Surrogate-model predictions

Calculations on the P63/mcm Ti5Si3 (0001)/P-3m1 CaMg2As2 (0001) interface with estimated r2SCAN+rVV10 (remark: this method failed a lab check: work of separation) yield an interface separation energy of 2.23 J m-2. With estimated r2SCAN+rVV10, we obtain for Ba(110) on ZrSi(210) (FeB structure) (remark: this method has passed no lab check, and failed one on pairs that react) a work of interfacial separation per unit area of 1.49 J m-2. Calculations on the interface between Ce (111) and LiF (110) (rock salt structure) with estimated r2SCAN+rVV10 (remark: this method failed a lab check: a work of adhesion's change between two substrates) yield a work of interfacial separation per unit area of 0.77 J m-2. With estimated r2SCAN+rVV10, we obtain for the Fddd Ag2SO4 (011)/Amm2 BaTiO3 (010) interface an interface separation energy of 1.32 J m-2. Calculations on P4/mmm MnGa(001) on Pm-3m LiTl(110) with estimated r2SCAN+rVV10 yield an interface separation energy of 2.14 J m-2. Calculations on the R-3m TlBiTe2 (0001)/I4/mmm Bi2O2Te (101) interface with estimated r2SCAN+rVV10 yield an interface separation energy of 0.34 J m-2. With estimated r2SCAN+rVV10, we obtain for the interface between K (110) and IrO2 (101) (rutile structure) (remark: this method has passed no lab check, and failed one on pairs that react) a work of interfacial separation per unit area of 1.54 J m-2. Calculations on the P63/mmc VP (10-10)/Fm-3m HoTe (100) interface with estimated r2SCAN+rVV10 yield an interface separation energy of 1.39 J m-2. Calculations on the P6/mmm ScB2 (10-11)/R-3c LaCuO3 (11-20) interface with estimated r2SCAN+rVV10 yield an interface separation energy of 5.11 J m-2. Calculations on the P63/mmc Ru (10-10)/Cmcm ScGe (001) interface with estimated r2SCAN+rVV10 yield an interface separation energy of 3.65 J m-2. With estimated r2SCAN+rVV10, we obtain for Pnma Sb2S3(100) on P-1 HfZrO4(001) [baddeleyite (001)] an interface separation energy of 0.45 J m-2. With estimated r2SCAN+rVV10, we obtain for the interface between Ga (010) and Al-terminated AlB2 (0001) (aluminium diboride structure) (remark: this method has passed no lab check, and failed one on pairs that react) a work of interfacial separation per unit area of 1.75 J m-2. With estimated r2SCAN+rVV10, we obtain for the Pm-3m TbMg (100)/Fm-3m DyH2 (111) interface an interface separation energy of 1.5 J m-2. Calculations on the P-3m1 Zr5Te6 (11-20)/Pm-3n V3Sb (110) interface with estimated r2SCAN+rVV10 yield an interface separation energy of 3.27 J m-2. With estimated r2SCAN+rVV10, we obtain for the P213 PdGa (100)/Pn-3m Ag2O (100) interface (remark: this method failed a lab check: work of separation) an interface separation energy of 2.58 J m-2. With estimated r2SCAN+rVV10, we obtain for the Pbam Pb3O4 (110)/R-3m CuRhO2 (10-14) interface an interface separation energy of 0.47 J m-2. With estimated r2SCAN+rVV10, we obtain for the I4/m Nb4N5 (100)/Fddd TiSi2 (010) interface an interface separation energy of 2.29 J m-2. With estimated r2SCAN+rVV10, we obtain for P63/mmc Zr(0001) on Pm-3m Rb3AuO(110) (remark: this method failed a lab check: work of separation) an interface separation energy of 1.56 J m-2. With estimated r2SCAN+rVV10, we obtain for Ba(110) on Ti-ended Ti2SnC(0001) (211 MAX structure) (remark: this method has passed no lab check, and failed one on pairs that react) a work of interfacial separation per unit area of 1.75 J m-2. Calculations on the interface between Cd (0001) and GaN (10−10) (wurtzite structure) with estimated r2SCAN+rVV10 (remark: this method failed its lab check) yield a work of interfacial separation per unit area of 1 J m-2. With estimated r2SCAN+rVV10, we obtain for P63/mmc WS2(0001) on R-3m Bi2Te2Se(0001) an interface separation energy of 0.25 J m-2. With estimated r2SCAN+rVV10, we obtain for the P21/m Ir4Si5 (10-1)/P-3m1 ZrS2 (0001) interface (remark: this method failed a lab check: work of separation) an interface separation energy of 0.91 J m-2. With estimated r2SCAN+rVV10, we obtain for the Fm-3m NbC (100)/F-43m InAs (100) interface (remark: this method failed a lab check: work of separation) an interface separation energy of 1.07 J m-2. Calculations on Pm-3m YbIn(110) on P63/mmc AuSn(0001) with estimated r2SCAN+rVV10 yield an interface separation energy of 2.43 J m-2. With estimated r2SCAN+rVV10, we obtain for Pm-3m Ba3SnO(100) on P63/mmc WS2(0001) (remark: this method failed a lab check: work of separation) an interface separation energy of 1.2 J m-2. With estimated r2SCAN+rVV10, we obtain for Pmmn TaNi3(100) on P21/m TaS3(10-1) an interface separation energy of 1.5 J m-2. With estimated r2SCAN+rVV10, we obtain for the P63/mmc Ta3AlC2 (0001)/Pnnm InS (101) interface (remark: this method failed a lab check: work of separation) an interface separation energy of 3.02 J m-2. Calculations on the Fm-3m Cs2TeBr6 (100)/Pa-3 FeS2 (100) interface with estimated r2SCAN+rVV10 yield an interface separation energy of 0.26 J m-2. With estimated r2SCAN+rVV10, we obtain for the Immm RbO (011)/P42/mnm GeO2 (100) interface an interface separation energy of 0.57 J m-2. Calculations on I4/mmm SrGa4(112) on Pm-3m FeRh(110) with estimated r2SCAN+rVV10 yield an interface separation energy of 2.43 J m-2. Calculations on P-6m2 LiPd(10-10) on Fm-3m Pt(100) with estimated r2SCAN+rVV10 yield an interface separation energy of 3.89 J m-2. Calculations on the P6/mmm SrAg5 (0001)/R-3c Al2O3 (0001) interface with estimated r2SCAN+rVV10 (remark: this method failed a lab check: work of separation) yield an interface separation energy of 1.69 J m-2.